# Machine-learning estimates for real and hypothetical materials (not simulated directly)

Sr2Ca4U3P9 (P21212)
functional: ML-r2SCAN
static dielectric constant ε0: 21.6

NiWO4 (P2/c)
functional: ML-PBEsol+U
static dielectric constant ε0: 15.7